Surrogate-model predictions

| crystal | functional | remark | work of separation [J/m²] |
|---|---|---|---|
| Fm-3m PrH2(111) on Pm-3m MgAg(110) | surrogate r²SCAN+rVV10 | - | 1.25 |
| P-3m1 Ta2C(0001) on P-3c1 Mg4Nb2O9(0001) | surrogate r²SCAN+rVV10 | this method failed a lab check: work of separation | 3.06 |
| monoclinic V2O5(001)/rhombohedral Bi2Se3(0001) stack | surrogate r²SCAN+rVV10 | - | 0.21 |
| orthorhombic PdGe(101)/orthorhombic NbB(111) stack | surrogate r²SCAN+rVV10 | - | 3.26 |
| rhombohedral GeTe(11-20)/orthorhombic BaNb2O6(010) stack | surrogate r²SCAN+rVV10 | - | 0.56 |
| tetragonal NbAs(103)/fluorite-type NiSi2(111) stack | surrogate r²SCAN+rVV10 | - | 1.54 |
| hexagonal BaAg5(10-10)/tetragonal BaTe2(100) stack | surrogate r²SCAN+rVV10 | this method failed a lab check: work of separation | 1.6 |
| hexagonal HfB2(10-11)/rhombohedral Ga2O3(0001) stack | surrogate r²SCAN+rVV10 | this method failed a lab check: work of separation | 2.1 |
| kagome CoSn(0001)/cubic La(110) stack | surrogate r²SCAN+rVV10 | - | 3.21 |
| orthorhombic Co2Si(100)/ferroelectric orthorhombic HfO2(100) stack | surrogate r²SCAN+rVV10 | this method failed a lab check: work of separation | 2.05 |
| Fm-3m HfB12(111) on P6/mmm FeSn(0001) | surrogate r²SCAN+rVV10 | - | 5.19 |
| Sr(001) on top of B-ended aluminium diboride-structured MgB2(0001) | surrogate r²SCAN+rVV10 | this method has passed no lab check, and failed one on pairs that react | 2.74 |
| fcc Rh(111)/cubic PtSn2(111) stack | surrogate r²SCAN+rVV10 | - | 2.68 |
| orthorhombic CrB(010)/cubic MgSe(100) stack | surrogate r²SCAN+rVV10 | this method failed a lab check: work of separation | 1.55 |
| Fm-3m TiC(100) on Cmcm CaAg(111) | surrogate r²SCAN+rVV10 | - | 1.62 |
| monoclinic CuAl(10-1)/monoclinic Al2Ge2O7(100) stack | surrogate r²SCAN+rVV10 | this method failed a lab check: work of separation | 1.87 |
| Zr(0001) on top of N-ended TaN(0001) (tungsten carbide type) | surrogate r²SCAN+rVV10 | this method has passed no lab check, and failed one on pairs that react | 6.9 |
| bcc Li(110)/trigonal Nd2O2S(0001) stack | surrogate r²SCAN+rVV10 | this method failed a lab check: work of separation | 1.02 |
| trigonal HfSe2(0001)/hexagonal Sr3GaN3(0001) stack | surrogate r²SCAN+rVV10 | - | 0.54 |
| hexagonal Nb3S4(10-10)/tetragonal AgGaS2(101) stack | surrogate r²SCAN+rVV10 | this method failed a lab check: work of separation | 1.22 |
| cubic HfB12(110)/orthorhombic CaTiO3(001) stack | surrogate r²SCAN+rVV10 | this method failed a lab check: work of separation | 2.5 |
| orthorhombic VB(010)/rhombohedral GeTe(11-20) stack | surrogate r²SCAN+rVV10 | this method failed a lab check: work of separation | 3.39 |
| fcc Pb(111)/cubic LaRu2(111) stack | surrogate r²SCAN+rVV10 | - | 2.01 |
| orthorhombic PtSi(100)/hexagonal V2AlC(0001) stack | surrogate r²SCAN+rVV10 | - | 4.36 |
| fcc Au(100)/L12 NbIr3(110) stack | surrogate r²SCAN+rVV10 | - | 3.73 |
| Pm-3n V3Ge(100) on P4/mmm CoPt(100) | surrogate r²SCAN+rVV10 | - | 4.41 |
| cubic ZnAl2O4(110)/double perovskite Ca3WO6(010) stack | surrogate r²SCAN+rVV10 | - | 1.92 |
| R3c Ag3AsS3(11-20) on R3m KBrO3(11-20) | surrogate r²SCAN+rVV10 | - | 0.45 |
| hexagonal Nb2GaC(0001)/tetragonal ZnGeP2(100) stack | surrogate r²SCAN+rVV10 | this method failed a lab check: work of separation | 3.59 |
| marcasite-type CuSe2(001)/cubic Fe(110) stack | surrogate r²SCAN+rVV10 | - | 2.68 |
| Pm-3m ZrRh3(110) on Im-3m Mo(111) | surrogate r²SCAN+rVV10 | - | 5.43 |
| F-43m GaP(110) on Cmce Bi2TeO6(010) | surrogate r²SCAN+rVV10 | - | 1.43 |